Values estimated by a neural network (not first-principles results):

According to ML-r2SCAN, Y2Hf2CuSi4Ag in Cm has a spin polarisation at the Fermi level of 1 %.